Estimated by a model fitted to DFT

Pm-3m Fe4N (110) on top of Cmmm Ta5B6 (010) was studied in ML-predicted r2SCAN+rVV10, where its ideal work of separation (W_sep) equals 5.4 J/m².
Within ML-predicted r2SCAN+rVV10, I4/mmm Gd2BiO2 (001) on top of P4/nmm CaHI (001) (remark: this method failed a lab check: work of separation) is found to have an ideal work of separation (W_sep) of 0.8 J/m².
C2/m Hf2Te (100) on top of I4/mmm NbGa3 (112) was studied in ML-predicted r2SCAN+rVV10, where its ideal work of separation (W_sep) equals 2.2 J/m².
I4/mmm In(001) on Pm-3m FeNi3(100) was studied in ML-predicted r2SCAN+rVV10, where its ideal work of separation (W_sep) equals 2.7 J/m².
Within ML-predicted r2SCAN+rVV10, Fm-3m HgPo (100) on top of Fm-3m ScAs (100) is found to have an ideal work of separation (W_sep) of 0.8 J/m².
Within ML-predicted r2SCAN+rVV10, P6_3mc Ru7B3 (0001) on top of P-3m1 CaI2 (0001) (remark: this method failed a lab check: work of separation) is found to have an ideal work of separation (W_sep) of 0.6 J/m².
Within ML-predicted r2SCAN+rVV10, Pm-3m LuMg (100) on top of P6_3/mmc Ho (10-10) is found to have an ideal work of separation (W_sep) of 2.3 J/m².
Pm-3m CuAu3(100) on P42/nmc HfO2(100) was studied in ML-predicted r2SCAN+rVV10 (remark: this method failed a lab check: work of separation), where its ideal work of separation (W_sep) equals 1.1 J/m².
P4_2/mnm TaO2 (100) on top of Pbam Bi2Al4O9 (010) was studied in ML-predicted r2SCAN+rVV10 (remark: this method failed a lab check: work of separation), where its ideal work of separation (W_sep) equals 0.3 J/m².
Within ML-predicted r2SCAN+rVV10, Im-3m Nb (110) on top of I4/mmm Y2BiO2 (001) is found to have an ideal work of separation (W_sep) of 2.9 J/m².
Within ML-predicted r2SCAN+rVV10, I4/mcm Zr2Si(001) on Fm-3m TiN(100) is found to have an ideal work of separation (W_sep) of 3.3 J/m².
Within ML-predicted r2SCAN+rVV10, P-6m2 TaN (10-10) on top of Pna2_1 BiInO3 (100) (remark: this method failed a lab check: work of separation) is found to have an ideal work of separation (W_sep) of 1.5 J/m².